ML-r2SCAN+rVV10 gives rhombohedral MgAl2Se4(0001) covered by cubic GeTe(100), lattice match 2 (remark: this method failed a lab check) a work of separation W_sep of 0.27 J/m².

ML-r2SCAN+rVV10 gives orthorhombic BaSi2O5(100) covered by cubic CaO(100) (remark: this method failed a lab check) a work of separation W_sep of 0.47 J/m².

ML-r2SCAN+rVV10 gives InSe(0001) [P63/mmc] covered by pyrite-type PdAs2(110) (remark: this method failed a lab check) a work of separation W_sep of 0.30 J/m².

ML-r2SCAN+rVV10 predicts that Fm-3m KBr(100) on P63/mmc Zn(10-10), fit 4 (remark: this method failed a lab check) has a work of separation W_sep of 0.34 J/m².

ML-r2SCAN+rVV10 gives cubic KHgF3(100) covered by cubic Ca3BiN(100) (remark: this method failed a lab check) a work of separation W_sep of 2.81 J/m².

ML-r2SCAN+rVV10 gives tetragonal CuInSe2(101) covered by cubic TiW(100) [bcc (100)], lattice match 2 (remark: this method failed a lab check) a work of separation W_sep of 2.75 J/m².

ML-r2SCAN+rVV10 gives I41/amd Mo2N(001) on I-42d CuPN2(101) (remark: this method failed a lab check) a work of separation W_sep of 2.92 J/m².

ML-r2SCAN+rVV10 gives fcc Cu(111) covered by cubic Nb3Ge(100), lattice match 2 (remark: this method failed a lab check) a work of separation W_sep of 3.31 J/m².

ML-r2SCAN+rVV10 predicts that rhombohedral BaSiF6(10-10) covered by monoclinic BiVO4(010), lattice match 2 (remark: this method failed a lab check) has a work of separation W_sep of 0.53 J/m².

ML-r2SCAN+rVV10 gives P-3m1 Ta2C(0001) on Fd-3m LiGa(111) (remark: this method failed a lab check) a work of separation W_sep of 2.54 J/m².

ML-r2SCAN+rVV10 gives tetragonal InGaP2(112) [zincblende (110)] covered by rhombohedral TlBiS2(01-12) (remark: this method failed a lab check) a work of separation W_sep of 0.73 J/m².

ML-r2SCAN+rVV10 gives orthorhombic AuSn4(010) covered by Pu2C3-type Y2C3(100) (remark: this method failed a lab check) a work of separation W_sep of 1.63 J/m².

ML-r2SCAN+rVV10 predicts that cubic NaF(100) covered by β-BeO2H2(101) (remark: this method failed a lab check) has a work of separation W_sep of 0.51 J/m².

ML-r2SCAN+rVV10 gives orthorhombic Sr2SnS4(100) covered by bcc Ra(110) (remark: this method failed a lab check) a work of separation W_sep of 1.80 J/m².

ML-r2SCAN+rVV10 gives P63/mmc Mg(10-10) on R-3m TlBiS2(01-12) (remark: this method failed a lab check) a work of separation W_sep of 1.04 J/m².

ML-r2SCAN+rVV10 gives skutterudite IrSb3(110) covered by cubic Li2S(110) (remark: this method failed a lab check) a work of separation W_sep of 0.79 J/m².

ML-r2SCAN+rVV10 gives cubic ScAuSn(110) covered by orthorhombic GeSe(100) (remark: this method failed a lab check) a work of separation W_sep of 1.05 J/m².

ML-r2SCAN+rVV10 predicts that C2/m Ga2O3(100) on P21/m ZrS3(001) (remark: this method failed a lab check) has a work of separation W_sep of 0.35 J/m².

ML-r2SCAN+rVV10 predicts that cubic MgS(100) covered by cubic MgSe2(100) (remark: this method failed a lab check) has a work of separation W_sep of 0.35 J/m².

ML-r2SCAN+rVV10 predicts that trirutile Bi2MgO6(101) covered by hexagonal TaS2(0001) (remark: this method failed a lab check) has a work of separation W_sep of 0.79 J/m².

ML-r2SCAN+rVV10 gives Pm-3m TbZn(110) on Fm-3m GdSb(100) (remark: this method failed a lab check) a work of separation W_sep of 1.52 J/m².

ML-r2SCAN+rVV10 gives cubic InP(110) covered by cubic SrTiO3(110) (remark: this method failed a lab check) a work of separation W_sep of 1.01 J/m².

ML-r2SCAN+rVV10 gives cubic CoSi2(111) covered by tetragonal CrO2(100) (remark: this method failed a lab check) a work of separation W_sep of 2.83 J/m².

ML-r2SCAN+rVV10 gives monoclinic Sb2AsS2(20-1) covered by antifluorite Na2O(111) (remark: this method failed a lab check) a work of separation W_sep of 0.48 J/m².